Calculated results with some random noise added

monoclinic zirconium dioxide, gallium–lanthanum complex (Ga<sub>Zr</sub>–La<sub>Zr</sub>); approximate HSE06 (remark: the host may rearrange around Ga_Zr–La_Zr(0)); (2-/0) thermodynamic transition level above the valence band edge 1.42 eV
monoclinic hafnia, zirconium–fluorine complex (Zr<sub>Hf</sub>–F<sub>i</sub>); approximate HSE06 (remark: the host may rearrange around Zr_Hf–F_i(0); Zr_Hf–F_i can rearrange into a lower defect; the host may rearrange around F_i(0); F_i can rearrange into a lower defect); pairing energy (neutral pair from neutral constituents, positive = bound) 0.17 eV